Learned estimates of DFT results (not calculations).

We ran ML-r²SCAN+rVV10 on hafnium carbide (110) (rock salt type) covered by rhodium(111) (remark: this method failed a lab check) and found that its work of separation is 5.07 J/m².